Worth remembering: Ti₀.₉₂V₀.₀₈ has an ML-estimated C11 of 131 GPa.